Estimates, from a fitted model

Table. ML-estimated forbidden gap [eV].
CuGeN2: 1.4
K2Nb4O11: 3.6
CsSrCO₃F: 6.4
Ge₀.₉₆₉Ga₀.₀₂₃₄Mn₀.₀₀₂₆Mo₀.₀₀₅O₂: 4.6
Al₀.₉₃Mn₀.₀₇N: 5.0
Ga₂Te₄Pb: 0.8
Yb₀.₄Eu₁.₆O₃: 4.2
SrAg₂GeS₂.₈O₁.₂: 2.0